* orthorhombic HfThS₄ (Pban): ML-r²SCAN, of the electrons alone, at long wavelengths birefringence Δn 0.146
* hexagonal Mn₂₁Al₂In (P6₃/mmc): ML-r²SCAN imaginary part of the relative permittivity at 633 nm 18.6
* orthorhombic CaIr₂Ag (Cmcm): ML-r²SCAN resistivity × MFP, worst axis 49.2 ×10⁻¹⁶ Ω m²
* rhombohedral Li₃TaSe₃O (R3m): ML-r²SCAN+rVV10 vibrational contribution to the free energy at 1000 K -348 meV per atom
* monoclinic tricalcium uranate (P2₁/c): ML-r²SCAN mh* (DOS) 5.5 mₑ
* tetragonal BaSm₂PtO₅ (P4/mbm), Nd dopant on a Ba site: ML-r²SCAN with HSE06 band edges (remark: further charges may be stable; 4f levels left out) (+/0) level's depth below the conduction band minimum 0.99 eV
* LuMo(PO4)3 (P42/mnm), at 300 K: ML-r²SCAN isochoric heat capacity per unit volume 1.86 MJ/(m³ K)
* tetragonal BaZn₂GeSi (I4mm): ML-r²SCAN resistivity–mean free path product (ρλ) 33.9 ×10⁻¹⁶ Ω m²
* rhombohedral Mg₂(FeO₃)Br (R3̄c): ML-r²SCAN shifted to the HSE06 gap direct optical absorption onset E_onset at 10 μm⁻¹ 3.87 eV
* orthorhombic Pt₂AlCo₂ (Immm): ML-r²SCAN magnetic moment per atom 0.816 μB per atom
* tetragonal VMnNiP₂ (I4̄m2): ML-r²SCAN largest magnetic moment from the spin density integrated over an atomic sphere 2.62 Bohr magnetons
* tetragonal K₄HfS₄ (I4̄2m): ML-r²SCAN+rVV10 shifted to the HSE06 gap direct optical absorption onset E_onset at 1 μm⁻¹ 4.45 eV
* MgTe₂ (100)/BiGaO₃ (100), fit 2: ML-r²SCAN+rVV10 interface dipole (ID) 1.16 eV
* HfN (100)/Ru (101̄0): ML-r²SCAN+rVV10 shortest interatomic distance across the interface 2.23 Å
* monoclinic Au₂In₅ (C2/c): ML-r²SCAN interband contribution to ε2 at 5 eV 2.50
* cubic MnCoRuGe (F4̄3m): ML-r²SCAN interband contribution to ε2 at 5 eV 9.9